Machine-learning estimates for materials that may not exist (not calculations)

Crystal	Space group	System	Functional	Remark	Result
MnK3Br5	I4/mcm, tetragonal	-	ML-r2SCAN+U+rVV10	-	mean electron effective mass 5.6 electron masses
Zr impurity in Al at T = 850 K	-	-	ML-r²SCAN	-	free energy of segregation to grain boundaries -0.42 eV
amorphous Nb81Ti19 oxide	-	-	ML-r2SCAN+rVV10	a learned potential made the glass	formation energy -2.92 eV/atom
Pd(001) coating on KCl(001) (rock salt type)	-	-	ML-r2SCAN+rVV10 with HSE06 band edges	-	electron barrier 2.82 eV
amorphous Y85As15 oxynitride with 24% N	-	-	ML-r²SCAN	a learned potential made the glass	estimated gap with tail states 2.88 eV
film of Cu on BAs(001)	-	-	ML-r²SCAN	-	interface energy 1.14 J/m²
ScCF7	P21, monoclinic	-	ML-r²SCAN	-	static dielectric constant 5.66
FeGa5Cd4Gd2	R3m, rhombohedral	-	ML-r²SCAN	-	formation energy -0.27 eV per atom
antimony-selenium-sulfur glass (40 at.% Sb, 22 at.% Se and 38 at.% S)	-	-	ML-r2SCAN+rVV10	a learned potential made the glass	formation energy -0.20 eV/atom
Ba2Y3Si2O8F5	Pba2	-	ML-r²SCAN	-	hole mass 9.9 m_e
Rh	Fm-3m	dilute Y solute	ML-r²SCAN	-	heat of solution from its element -1.12 eV
V3NaBr8	R-3m, rhombohedral	-	ML-HSE06	-	estimated band gap 0.00 eV
ZnGaAuS4	P42/n	(110) surface, from the bulk band edges	ML-HSE06	-	ionization potential 6.51 eV
chromium vanadate	I41md, tetragonal	-	ML-r²SCAN	-	electronic permittivity 11.0
CaO2(001) (I4/mmm)/GaAs(111)B (F-43m)	-	-	ML-r2SCAN+rVV10 with HSE06 band edges	-	valence offset (film less substrate) -2.01 eV
InHgCuTe3	P21, monoclinic	-	ML-HSE06	-	estimated band gap 0.73 eV